A machine-learned model estimated all of the following values to approximate the stated functional; they are not calculations or measurements. Some random noise has been added.

The ML-r2SCAN data give the work of separation after relaxation for Ag(111)/ruthenium diboride-type OsB2(210) with 2.5 B atoms per square nanometre between film and substrate (remark: not checked against measurements) as 1.77 J/m².
If ML-r2SCAN is used for a layer of Ag(111) on a substrate of Ti-ended Ti5Si3(0001) (Mn5Si3 structure) with Si at a dose of 2.1e14 cm^-2 sandwiched between them (remark: not checked against measurements), the resulting relaxed work of adhesion is 1.8 J/m².
If you need the impurity-modified work of separation for YTaO4(010) (M′-fergusonite structure) coated with Cu(111), with 4.7 Mg atoms per square nanometre at the boundary (remark: this method failed a lab check: a work of adhesion's change between two substrates), ML-r2SCAN+rVV10 gives about 0.8 J/m2.
Density functional theory with ML-r2SCAN puts the segregation energy per dopant atom for C occupying one Si site at an interface site in the Sr5Ge3 (relaxed from COD 8101451)/Si(110) stack (remark: an idealized interface) at -0.89 eV.
The interfacial segregation energy (energy at the preferred interface site, taking the semiconductor interior as zero) for As on the Si sublattice placed at the Er-on-Si(001) interface (remark: an idealized interface), according to ML-r2SCAN, is -1.7 eV.
Density functional theory with ML-HSE06 puts the pair binding energy (energy of the isolated neutral defects minus that of the neutral pair) for hexagonal La2O3 with vanadium at an interstitial site sitting right next to Ca substituting for La at about 4.7 eV.
Applied to Cl at an interstitial site in the interfacial region of Hf3Si2 (U3Si2 type)/Ge(111) (remark: an idealized interface), ML-r2SCAN gives the dopant segregation energy (best interface site relative to the semiconductor interior, negative if the interface is preferred) as -3.4 eV.
The value we adopt for the ML-r2SCAN segregation energy (negative when the best interface site is more stable than a site inside the semiconductor) of interstitial Nb in the interfacial region of amorphous Ta0.6Si0.4O2.3/Si(001) (remark: an idealized interface; a learned potential made the glass) is 0.01 eV.
In the case of the Ta(110)/wurtzite-type BeO(11-20) interface after the addition of P at a dose of 1.2e15 cm^-2 (remark: not checked against measurements), the separation energy per unit area (after relaxation, impurity kept on the side that minimizes the energy) from ML-r2SCAN is about 0.05 J/m2.
For the ScNiSi/Si(111) interface with the Al_i defect (remark: an idealized interface), the dopant segregation energy expected from ML-r2SCAN is -0.6 eV.
Entry for interstitial C where NbCrN meets Si(001) (remark: an idealized interface): ML-r2SCAN interfacial segregation energy (energy at the preferred interface site, taking the semiconductor interior as zero) = -2.6 eV.
The ML-HSE06 number for the defect-pair binding energy of the La-on-Ti substitution with the C_i defect as its nearest neighbour in anatase TiO2 (remark: all defects neutral) is 2.0 eV.
ML-HSE06 | a pair of adjacent defects in BN (P63/mmc) comprising substitutional Re on the B site and one Co atom in an interstitial position (remark: all defects neutral) | defect-defect binding energy | about 2.3 eV
In ML-r2SCAN, the best-site segregation energy associated with substitutional Sb at the boundary between Ge(001) and a film of RhGe (MnP type) (remark: an idealized interface) is about -0.9 eV.
